A fitted model's guesses for real and hypothetical materials

ML-r2SCAN+rVV10 with HSE06 band edges predicts that a molybdenum dioxide (100) (P4_2/mnm) contact to AlO2H (100) (Pnma) (remark: this method failed a lab check) has an electron injection barrier of 4.96 eV.

ML-r2SCAN+rVV10 gives AuSiNS (No. 56) an E_form of -0.59 eV per atom.

ML-r2SCAN+rVV10 gives K4Na3Th4AuSe12 (No. 2) an estimated energy band gap of 1.94 eV.

ML-r2SCAN+U predicts that In2MoO6 (P321) has an E_form of -1.92 eV per atom.

an ML model of a dielectric-dependent hybrid+SOC gives β-Al1.5In0.5O3/β-Al0.5In0.25Ga1.25O3 on β-Ga2O3(010) (remark: this method failed a lab check) a conduction band discontinuity ΔE_c (positive if higher in β-Al0.5In0.25Ga1.25O3) of -0.58 eV.

ML-r2SCAN+rVV10 with HSE06 band edges predicts that P63mc MgTe(11-20) on P42/mmc PtS(101) has a valence band discontinuity ΔE_v (positive if higher in MgTe) of -0.42 eV.

ML-GW (G0W0 from r2SCAN) gives CaZnSnN2 (R-3m) an estimated energy band gap of 1.91 eV.

ML-DFT (r2SCAN) predicts that Gd3LuGe4O14 (No. 166) has an ion-clamped dielectric constant (r²SCAN) of 4.21.